Calculated results with some random noise added

Q: What does approximate HSE06 hybrid DFT give for Si on Zn's site next to Sn on Zn's site in wurtzite ZnO (space group P63mc) (remark: Si_Zn–Sn_Zn(+4) may not be converged)?
A: The pairing energy for (Si_Zn-Sn_Zn)[4+] from Si_Zn[2+] + Sn_Zn[2+] (positive means attraction) is -1.39 eV.

Q: What does approximate HSE06 hybrid DFT give for C on Al's site next to Ge on Al's site in alpha-Al2O3 (space group R-3c) (remark: C_Al–Ge_Al(-2) has rearranged away from the named sites; the host may rearrange around C_Al–Ge_Al(-2))?
A: The pairing energy for (C_Al-Ge_Al)[2-] from C_Al[-] + Ge_Al[-] (positive means attraction) is 1.72 eV.

Q: What does approximate HSE06 hybrid DFT give for a pair made of a tantalum-for-hafnium substitution and a zirconium vacancy defect (TaHf–VZr) in HfZrO₄ (space group No. 7) (ordered alloy) (remark: Ta_Hf–v_Zr can rearrange into a lower defect; v_Zr can rearrange into a lower defect)?
A: The pairing energy for (Ta_Hf-Vac_Zr)[3-] from Ta_Hf[+] + Vac_Zr[4-] (positive means attraction) is 0.46 eV.

Q: What does approximate HSE06 hybrid DFT give for a pair made of a substitutional nitrogen impurity and a fluorine interstitial defect (N_Ge–Fᵢ) in Ge-I?
A: The pairing energy for neutral defects (positive means attraction) is 1.43 eV.

Q: What does approximate HSE06 hybrid DFT give for Ga on Zn's site next to Hf on In's site in InGaZnO4 (space group P2/m) (an ordered alloy)?
A: The pairing energy for (Ga_Zn-Hf_In)[2+] from Ga_Zn[+] + Hf_In[+] (positive means attraction) is 0.02 eV.

Q: What does approximate HSE06 hybrid DFT give for O on N's site next to Sn on Ga's site in wurtzite GaN (space group P63mc)?
A: The pairing energy for neutral defects (positive means attraction) is 1.18 eV.

Task: estimate the approximate HSE06 hybrid DFT result for a pair made of a magnesium-for-indium substitution and a tin-for-indium substitution (MgIn–SnIn) in bixbyite In₂O₃ (space group No. 206).
Answer: pairing energy for (Mg_In-Sn_In)[+] from Mg_In[0] + Sn_In[+] (positive means attraction) 0.05 eV

Task: estimate the approximate HSE06 hybrid DFT result for a pair made of a carbon-for-nitrogen substitution and a nitrogen vacancy defect (CN–VN) in h-BN (space group No. 194).
Answer: pairing energy for (C_N-Vac_N)[+] from C_N[0] + Vac_N[+] (positive means attraction) 0.18 eV

Task: estimate the approximate HSE06 hybrid DFT result for a pair made of a lutetium-for-hafnium substitution and a silicon-for-hafnium substitution (LuHf–SiHf) in monoclinic HfO₂ (space group No. 14) (remark: some electrons of Lu_Hf–Si_Hf(-3) may be the host's own; some electrons of Si_Hf(-2) may be the host's own).
Answer: pairing energy for (Lu_Hf-Si_Hf)[3-] from Lu_Hf[-] + Si_Hf[2-] (positive means attraction) -0.26 eV

Q: What does approximate HSE06 hybrid DFT give for a pair made of an oxygen interstitial defect and an oxygen interstitial defect (Oᵢ–Oᵢ) in zinc-blende SiGe (space group No. 216) (ordered alloy)?
A: The pairing energy for Fermi level at the valence band maximum (positive means attraction) is 0.5 eV.

Q: What does approximate HSE06 hybrid DFT give for a pair made of an aluminum-for-magnesium substitution and a hydrogen interstitial defect (Al_Mg–Hᵢ) in rock-salt MgO?
A: The pairing energy for (Al_Mg-Hᵢ)[0] from Al_Mg[+] + Hᵢ[-] (positive means attraction) is 0.73 eV.

Task: estimate the approximate HSE06 hybrid DFT result for a pair made of a substitutional aluminum impurity and a substitutional selenium impurity (AlSi–SeSi) in diamond cubic Si.
Answer: pairing energy for neutral defects (positive means attraction) 1.79 eV